Ba3Gd2O6 (space group R-3c, #167) by ML-G0W0 with spin-orbit coupling => predicted Eg 5.05 eV
UNa2SiO6 (space group P4_2/m, #84) by ML-HSE06 hybrid DFT => predicted Eg 4.26 eV
LiRhSe2 (space group I-42d) by ML-HSE06+D3 => predicted Eg 1.36 eV
MgYRbBr6 (space group P-31c, #163) by ML-HSE06 hybrid DFT => predicted Eg 5.57 eV